| Compound | Symmetry | Method | Estimated VBM–CBM gap [eV] |
|---|---|---|---|
| CaGaF5 | P212121 | ML-HSE06 | 8.55 |
| BaY2NiO5 | Immm | ML-HSE06 | 3.62 |